Ir₃Sn₄Ca(0001) surface (space group R3̄, rhombohedral) | ML-r2SCAN | work function 3.94 eV
AuRu₂Ti (space group P4/mmm, tetragonal) | ML-r2SCAN | shear modulus 113 GPa